Machine-learning estimates, not calculations

4H-SiC, Fe_C-Cl_i complex by surrogate HSE06 => binding energy (positive if they attract) (Fe_C(+2) + Cl_i(+1) → Fe_C–Cl_i(+3)) -0.14 eV